ML estimates for known or invented materials:

Formula  Space group  System  Method  Surface energy [J/m²]
Rb3SbTe4  Pnma  (012) surface  ML-r2SCAN+rVV10  0.3
Pd₂Sn(112̄0) surface  #166  -  ML-r2SCAN  1.0
Fe₁₉Zn₁₀Ta₇(110) surface  #65  -  ML-r2SCAN  2.2
WBi₂Ba₃O₉(0001) surface  #194  -  ML-r2SCAN+U  0.5